# Properties predicted by machine learning for known or invented materials (not first-principles results)

When LiCuB$_3$N$_3$I$_2$ (P2, No. 3) is calculated with ML-r²SCAN+rVV10 shifted to the HSE06 gap, the theoretical maximum power conversion efficiency of a 0.5 μm thick solar cell from direct absorption is 1.4 %.

We ran ML-r²SCAN+U shifted to the HSE06 gap on strontium chromium niobium oxide (SrCr$_2$NbO$_8$) (P4bm, No. 100) and found that its theoretical maximum power conversion efficiency of a 0.5 μm thick solar cell from direct absorption is 16.6 %.